{"formula": "glassy Al0.56W0.44O0.8N0.9", "xc": "ML-r2SCAN+rVV10", "remark": "a learned potential made the glass", "formation energy [eV/atom]": -1.81}
{"formula": "fcc nickel", "case": "germanium dissolved at low concentration", "xc": "ML-r²SCAN", "heat of solution from its element [eV]": -0.78}
{"formula": "AlN(0001) with a ZrGa2 overlayer", "xc": "ML-r²SCAN", "interface energy [J/m²]": 2.09}
{"formula": "(012)-oriented magnesium orthogermanate surface", "sg": "Fddd, #70", "xc": "ML-r²SCAN", "surface energy [J/m²]": 1.18}
{"formula": "La3DyO6", "sg": "Cmc21", "case": "F on O's site, in the growth that favours it most", "xc": "ML-r2SCAN with HSE06 band edges", "remark": "further charges may be stable", "formation energy with Fermi level in mid gap [eV]": -1.48}
{"formula": "YMn6Co6B6", "sg": "R-3m, #166", "xc": "ML-r²SCAN", "plasma frequency [eV]": 1.99}
{"formula": "Ru7Ge", "sg": "Cmce, #64", "xc": "ML-r²SCAN", "bulk modulus [GPa]": 295}
{"formula": "NbVB6Mo", "sg": "C2, #5", "xc": "ML-r²SCAN", "plasma frequency [eV]": 5.02}
{"formula": "In0.125Al0.8125Ga0.0625As0.125P0.875/InAs0.5625P0.4375 heterojunction on AlAs0.375Sb0.625(001)", "xc": "ML-HSE06 + SOC", "remark": "this method failed a lab check", "hole barrier from the first layer into the second [eV]": -0.24}
{"formula": "CrW7Te16", "sg": "P-6m2, #187", "xc": "ML-HSE06+D3", "predicted band gap [eV]": 0.11}
{"formula": "RbBCl3", "sg": "Pnnm, #58", "xc": "ML-r2SCAN+rVV10", "hole mass [m_e]": 4.8}
{"formula": "Sc3InO6", "sg": "Ia-3", "xc": "ML-HSE06", "predicted band gap [eV]": 4.66}
{"formula": "amorphous Ta55Si17Te28", "xc": "ML-r2SCAN with HSE06's shift", "remark": "a learned potential made the glass; this method failed a lab check", "predicted Tauc gap [eV]": 2.21}
{"formula": "Cs2Bi9PtSe12S19", "sg": "P1, #1", "xc": "ML-r2SCAN+rVV10", "shear modulus [GPa]": 10.1}
{"formula": "Ba4SrO4", "sg": "I4/m", "xc": "ML-r²SCAN", "predicted band gap [eV]": 0.00}
{"formula": "a-SiO2/GeO_x/a-HfO2 (3.6×10¹⁴ Ge atoms/cm² in the interlayer)", "xc": "ML-r²SCAN", "remark": "a learned potential made the glass; this method failed a lab check; the HfO2 is largely crystalline", "threshold shift [V]": -0.060}
{"formula": "Tl8Mo3O20(TeO4)", "sg": "P1, #1", "xc": "ML-HSE06", "predicted band gap [eV]": 1.88}
{"formula": "glassy (P2O5)0.76(Bi2O3)0.24", "xc": "ML-r2SCAN+rVV10", "remark": "a learned potential made the glass", "density [g/cm³]": 4.13}
{"formula": "1L-SnO/Os(0001)", "xc": "ML-r2SCAN+rVV10", "unrelaxed work of separation [J/m²]": 1.99}
{"formula": "MgPdF6", "sg": "P-31c", "xc": "ML-r²SCAN", "mean electron effective mass [electron masses]": 8.8}
{"formula": "LiBaP", "sg": "Pnma, #62", "xc": "ML-r²SCAN", "electronic permittivity by r2SCAN": 7.71}
{"formula": "SiGe(110) with a NiP3 overlayer", "xc": "ML-r2SCAN with HSE06 band edges", "remark": "this method failed a lab check", "electron barrier [eV]": 0.51}
{"formula": "a-SiO2/a-HfO2 (oxide layer: 75% Ce + 25% La)", "xc": "ML-r²SCAN", "remark": "a learned potential made the glass; this method failed a lab check; the HfO2 is largely crystalline", "threshold shift [V]": -0.509}
{"formula": "I-42m Cu2CdSnS4(103) on Fm-3m ThO2(111)", "xc": "ML-r2SCAN+rVV10 with HSE06 band edges", "valence offset (film less substrate) [eV]": 2.08}
{"formula": "LiScRh4Ga2", "sg": "R-3m, #166", "xc": "ML-r²SCAN", "plasma frequency [eV]": 4.97}
{"formula": "Ta3Nb6In3N7", "sg": "Amm2, #38", "xc": "ML-r²SCAN", "resistivity at 300 K [μΩ cm]": 52}
{"formula": "C7H11Cl4N2Sb", "sg": "P-1, #2", "xc": "ML-HSE06", "predicted band gap [eV]": 3.88}
{"formula": "P63/mmc TaS2(0001) on Fm-3m Mg2Sn(111)", "xc": "ML-r2SCAN+rVV10", "remark": "this method failed a lab check", "work of separation [J/m²]": 1.08}
{"formula": "Mg2Cd3Ga8", "sg": "C2/m, #12", "xc": "ML-r²SCAN", "plasma frequency [eV]": 5.26}
{"formula": "ordered Rb0.5Na1.5Al2S3", "sg": "C2/m, #12", "xc": "ML-r2SCAN+rVV10", "shear modulus [GPa]": 22.2}
{"formula": "(011)-oriented Zr6As2C surface", "sg": "P21/c, #14", "xc": "ML-r²SCAN", "surface energy [J/m²]": 1.71}
{"formula": "LuAlS3", "sg": "P-3m1, #164", "xc": "ML-r2SCAN and r2SCAN+rVV10", "electronic permittivity": 5.07}